# Predictions of a model fitted to DFT for materials that may not exist (not simulated directly)

We ran ML-r2SCAN meta-GGA on a MgCoFeO4(211) slab (Imma) (from the bulk band edges) and found that its ionization potential is 5.69 eV.

We ran ML-r2SCAN meta-GGA on a Ba3NiSb2O9(10-12) slab (P-3m1) and found that its ionization potential is 5.37 eV.

When SrZr3Cd2S6O18 (Imm2) (at 300 K) is calculated with ML-r2SCAN meta-GGA, the isotopically pure lattice thermal conductivity is 1.05 W/(m K).

When NaTaO3/CaSnO3 on a (001) Ba0.5Pb0.5TiO3 substrate is calculated with an ML model of a dielectric-dependent hybrid with spin–orbit coupling (remark: this method failed a lab check), the electron barrier from the first layer into the second is 0.16 eV.

When Re in W at 700 K is calculated with ML-r2SCAN meta-GGA, the free energy of segregation to grain boundaries is -0.55 eV.

We ran ML-r2SCAN+rVV10 with HSE06 band edges on the CoSi2(111)/monolayer GaS junction (remark: this method failed a lab check) and found that its electron barrier is 1.58 eV.

When a C5Te4(100) slab (I-43m) is calculated with ML-r2SCAN meta-GGA, the ionization potential is 5.09 eV.

When amorphous Hf64Al25Si11 oxide is calculated with ML-r2SCAN+rVV10 (remark: a learned potential made the glass), the Young's modulus is 142 GPa.

When a MgSi(01-1) slab (P-1) is calculated with an ML model of the study of adsorption in HSE06 (starting from r2SCAN's structures), the adsorption energy of H by HSE06 is -0.22 eV.

We ran ML-r2SCAN with HSE06 band edges on the AlN(000-1)–TiTe interface (remark: this method failed a lab check) and found that its electron barrier is 1.80 eV.

We ran ML-r2SCAN meta-GGA on a Li4GeP8(114) slab (I41/a) and found that its ionization potential is 4.57 eV.

When KMgF3(100) covered by Al(110), lattice match 2 is calculated with ML-r2SCAN+rVV10 with HSE06 band edges (remark: this method failed a lab check), the electron barrier is 3.34 eV.